# Approximate values from a learned model for known or invented materials (not calculations)

formula, symmetry, method, remark, result
"GaSb–In0.25Al0.3125Ga0.4375Sb heterointerface, strained to InP (001)", -, ML-HSE06 with spin–orbit coupling, this method failed a lab check, conduction band offset (In0.25Al0.3125Ga0.4375Sb relative to GaSb) -0.04 eV
orthorhombic AuPb7GaZr14O37, Pbam, ML-r2SCAN, -, estimated band-gap energy 1.50 eV